Estimated by a model fitted to DFT

{"formula": "P6/mmm LaCu2(0001) on P-6m2 WN(0001)", "xc": "ML-r2SCAN+rVV10", "work of separation [J/m²]": 4.71}
{"formula": "C2/c NdNbO4(010) on I4/mmm Ba2ZnN2(101)", "xc": "ML-r2SCAN+rVV10", "work of separation [J/m²]": 0.63}
{"formula": "Sc(0001) on NbB(010) (CrB structure)", "xc": "ML-r2SCAN+rVV10", "remark": "this method has passed no lab check, and failed one on pairs that react", "work of separation [J/m²]": 3.85}
{"formula": "tetragonal Th2N2Te(103) on monoclinic BaBiO3(111)", "xc": "ML-r2SCAN+rVV10", "work of separation [J/m²]": 1.6}
{"formula": "trigonal HfTe2(0001) on TiSi2(001) (Cmcm)", "xc": "ML-r2SCAN+rVV10", "work of separation [J/m²]": 0.53}
{"formula": "tetragonal Sn(110) on GaSe(0001) (P6_3/mmc)", "xc": "ML-r2SCAN+rVV10", "remark": "this method failed a lab check: work of separation", "work of separation [J/m²]": 0.28}
{"formula": "C11b TaNi2(001) on orthorhombic SrSi6N8(100)", "xc": "ML-r2SCAN+rVV10", "remark": "this method failed a lab check: work of separation", "work of separation [J/m²]": 2.87}
{"formula": "cubic AuZn(110) on monoclinic HfSe3(001)", "xc": "ML-r2SCAN+rVV10", "remark": "this method failed a lab check: work of separation", "work of separation [J/m²]": 0.68}
{"formula": "P6/mmm TaB2(10-11) on Fd-3m NdMg2(110)", "xc": "ML-r2SCAN+rVV10", "work of separation [J/m²]": 2.65}
{"formula": "rhombohedral Pt2Te3(0001) on hexagonal ZrNi3(0001)", "xc": "ML-r2SCAN+rVV10", "work of separation [J/m²]": 1.86}
{"formula": "trigonal Sc2C(0001) on tetragonal Bi2O2Te(112)", "xc": "ML-r2SCAN+rVV10", "remark": "this method failed a lab check: work of separation", "work of separation [J/m²]": 4.05}
{"formula": "cubic Rb2PtCl6(100) on M'-type GdTaO4(11-1)", "xc": "ML-r2SCAN+rVV10", "work of separation [J/m²]": 0.3}
{"formula": "L12 ScRh3(100) on orthorhombic Ti9Se2(010)", "xc": "ML-r2SCAN+rVV10", "work of separation [J/m²]": 3.99}
{"formula": "Be(0001) on NiSi(210) (MnP structure)", "xc": "ML-r2SCAN+rVV10", "remark": "this method has passed no lab check, and failed one on pairs that react", "work of separation [J/m²]": 2.98}
{"formula": "C2/m Zn2V2O7(110) on C2/c PrNbO4(22-1)", "xc": "ML-r2SCAN+rVV10", "work of separation [J/m²]": 1.59}
{"formula": "hexagonal PtSn(10-10) on tetragonal V3B2(201)", "xc": "ML-r2SCAN+rVV10", "work of separation [J/m²]": 3}
{"formula": "Fd-3m HfMo2(110) on P63/mmc Mg(10-10)", "xc": "ML-r2SCAN+rVV10", "work of separation [J/m²]": 2.73}
{"formula": "tetragonal WB(001) on cubic SrTiO3(100)", "xc": "ML-r2SCAN+rVV10", "remark": "this method failed a lab check: work of separation", "work of separation [J/m²]": 1.46}
{"formula": "B2 NdZn(100) on A15 W(111)", "xc": "ML-r2SCAN+rVV10", "work of separation [J/m²]": 3.93}
{"formula": "B2 YbIn(100) on cubic BeS(110)", "xc": "ML-r2SCAN+rVV10", "remark": "this method failed a lab check: work of separation", "work of separation [J/m²]": 0.96}
{"formula": "cubic HfC(100) on rhombohedral Bi(0001)", "xc": "ML-r2SCAN+rVV10", "work of separation [J/m²]": 0.66}
{"formula": "tetragonal Mo2N(100) on tetragonal CoSn2(110)", "xc": "ML-r2SCAN+rVV10", "work of separation [J/m²]": 2.41}
{"formula": "hexagonal Sc5Si3(10-10) on orthorhombic Ag2SO4(011)", "xc": "ML-r2SCAN+rVV10", "remark": "this method failed a lab check: work of separation", "work of separation [J/m²]": 2.78}
{"formula": "cubic K2SnCl6(100) on tetragonal BaS3(001)", "xc": "ML-r2SCAN+rVV10", "work of separation [J/m²]": 0.29}